Estimates, from a fitted model

Each compound, then its ML-estimated formation enthalpy [eV per atom]
hexagonal Ni2W (P63/mmc, no. 194) | -0.07
Al2F26K9Tl5 | -2.75
CS3Zn | -0.33
MnOsS4 | -0.60
Au5Sb3 | -0.03
Nd2TlAgS5 | -1.45
hexagonal CdSc3 (P63/mmc, no. 194) | -0.27
GaOV2 | -1.23
LiReSe4 (I41/a) | -0.50
OSb | -1.20
B3NaO8Yb2 | -3.11
Ca2H13O13Tl3 | -1.26
Li3BiS3 | -1.06
Br9DyNd2 | -2.24
Hg2O4Pt | -0.55
NiO2Sn | -1.34
H8MgMoO8 | -1.45
Mn0.51Ni1.49Ga | -0.38
Ce2Sn4Te7 | -0.81
Cd2N6 | 0.53
Ir5V | -0.25
cubic As4Cu12O13 (I-43m, no. 217) | -0.88
As2GaTi | -0.64
ZnCl4 | -0.88
ClORu | -0.93
perovskite GaHoO3 | -3.13
Ag0.92N0.08I | -0.20
BeCo2Ga | -0.31
CsF3Xe | -1.52
cubic AlN2Na3 (Ia-3, no. 206) | -0.60
Cd2Er | -0.37
Zr2Ni0.5Ga0.5 | -0.47